Calculated results with some random noise added

1. monoclinic HfO2, nearest-neighbour pair of the Sc-on-Hf substitution and S at a site normally held by O: approximate HSE06 (remark: a level of S_O–Sc_Hf may be missing) energy gain upon S_O(0) + Sc_Hf(-1) → S_O–Sc_Hf(-1) -0.09 eV